# Machine-learning estimates for real and hypothetical materials (not first-principles results)

We ran ML-HSE on trigonal TaSbVO6 (P-31c) and found that its predicted band gap is 1.70 eV.
When rhombohedral LaSr2SbO6 (R-3) is calculated with ML-HSE, the predicted band gap is 5.71 eV.
When monoclinic MoKPO6 (C2/c) is calculated with ML-HSE, the predicted band gap is 3.71 eV.
When orthorhombic NiSiAs (Pmn21) is calculated with ML-HSE, the predicted band gap is 0.00 eV.
When GaCaF6 (Pm) is calculated with ML-HSE, the predicted band gap is 2.87 eV.
We ran ML-HSE on AgCuF3 (C2/c) and found that its predicted band gap is 3.55 eV.
When CaSc4O6 (C2/m) is calculated with ML-HSE, the predicted band gap is 0.00 eV.
When triclinic MgCuOF2 (P1) is calculated with ML-HSE, the predicted band gap is 3.70 eV.
When hexagonal H20C15N6O5 (P63) is calculated with ML-HSE, the predicted band gap is 4.28 eV.
When monoclinic Cr3RuSe6 (chromium ruthenium selenide) (C2) is calculated with ML-HSE, the predicted band gap is 0.00 eV.
We ran ML-HSE on orthorhombic Sr2HoCo4O8 (strontium holmium cobalt oxide) (Cmmm) (remark: 4f levels left out) and found that its predicted band gap is 1.33 eV.
We ran ML-HSE on tetragonal CuRu2OsSi4 (copper ruthenium osmium silicide) (I4/mmm) and found that its predicted band gap is 0.00 eV.
We ran ML-G0W0 with spin-orbit coupling on Mg4CdSe5 (R3m) and found that its predicted band gap is 3.28 eV.
We ran ML-HSE on tetragonal IrCuBaSBr4 (P4/mmm) and found that its predicted band gap is 1.34 eV.
We ran ML-HSE on triclinic Be12Sr7BaTe4Se16 (P-1) and found that its predicted band gap is 2.81 eV.
When Ba2LiY2AgS6 (Cmcm) is calculated with ML-HSE, the predicted band gap is 2.31 eV.
When tetragonal TiTlTe (titanium thallium telluride) (P4/nmm) is calculated with ML-HSE, the predicted band gap is 0.00 eV.
We ran ML-HSE on monoclinic KSbTe2 (C2/c) and found that its predicted band gap is 1.26 eV.
We ran ML-HSE on FrLiF3 (I4/mcm) and found that its predicted band gap is 1.35 eV.
We ran ML-HSE on trigonal KNa2CeSb2 (potassium sodium cerium antimonide) (P-3m1) and found that its predicted band gap is 1.39 eV.
When monoclinic C12H12O4 (P21) is calculated with ML-HSE, the predicted band gap is 4.16 eV.
We ran ML-GW (G0W0 from r²SCAN) on triclinic Zn5Al4Ba8Te5S14 (P-1) and found that its predicted band gap is 3.53 eV.
We ran ML-HSE on monoclinic Sn2ZnMgAs3P (C2) and found that its predicted band gap is 1.18 eV.
We ran ML-HSE on Sr2ZnCoW2O10 (Cmm2) and found that its predicted band gap is 3.33 eV.